Estimates, from a fitted model

# ML-estimated bandgap [electron volts]; ML-estimated Debye temperature [K]; ML-estimated formation enthalpy [eV per atom]; ML-estimated melting point [K]
Ge0.2Te0.11Pb0.89Se0.8 is 0.46 163 -0.40 960
ScTlTe1.96S0.04 is 0.62 174 -1.0 1400
Cs0.5K0.5Zn4B3O9 is 2.75 358 -2.2 1300
Cs0.94K0.06AlS2 is 4.55 187 -1.6 1200
B2O2.94Se0.06 is 5.27 613 -2.6 840
Zr1.86Cu0.02Ag0.98S4 is 1.51 238 -1.4 1600
Na3O3SSi is 4.40 418 -2.2 1200
BaBi0.94In0.06Te3 is 0.36 162 -0.9 1100
AgCd2GaSe4 is 1.44 190 -0.60 1200
KO7PSe2 is 4.96 307 -1.6 790
La2.7Nd0.3TiAlTe7 is 0.34 191 -1.4 1400
BiOCl0.88Br0.12 is 3.17 196 -1.3 930
BiCrInO6 is 2.15 321 -1.6 1200
Li6YbBi3O9 is 2.83 332 -2.1 1300
As2NaRbSe8 is 1.92 162 -0.43 660
Sb2TeS2 is 0.83 193 -0.26 840
As4DyNaO12 is 4.58 388 -2.0 1300
Eu3KNdS5 is 1.75 251 -2.3 1900
Rb0.1Na2.9PS4 is 3.67 265 -1.1 990
Bi2CoLa4Te10 is 0.22 181 -1.1 1400
Sr2.91Ba0.09Bi1.06C0.97O0.05 is 0.59 207 -0.68 1500
BeO0.2S0.8 is 4.57 724 -1.5 2000
GeSe4SrZn is 2.45 222 -1.1 1200
K3Nb2Se11Si is 1.59 174 -0.9 970